Surrogate-model predictions

WB (001) on a CoF2 (100) substrate was studied in ML-predicted r²SCAN+rVV10 (remark: this method failed a lab check: work of separation), where its ideal work of separation (W_sep) equals 1.34 J m⁻².
Pm-3n V3Sn(110) on R-3c AlF3(11-20) was studied in ML-predicted r²SCAN+rVV10 (remark: this method failed a lab check: work of separation), where its ideal work of separation (W_sep) equals 1.09 J m⁻².
Within ML-predicted r²SCAN+rVV10, C2/m CoGe(100) on Fm-3m La(111) is found to have an ideal work of separation (W_sep) of 3.03 J m⁻².
Within ML-predicted r²SCAN+rVV10, Pm-3m ScPt3(110) on Pm-3m BaMoO3(100) is found to have an ideal work of separation (W_sep) of 2.33 J m⁻².